Machine-learning estimates, not calculations

Formula & Method & W$_{sep}$ [J/m^2] \\
\hline
hexagonal LaBr$_3$(11$\bar{2}$0) grown on tetragonal BAsO$_4$(100) & ML-r2SCAN+rVV10 & 0.2 \\
cubic HoRh(111) grown on hexagonal Ru$_7$B$_3$(0001) & ML-r2SCAN+rVV10 & 4 \\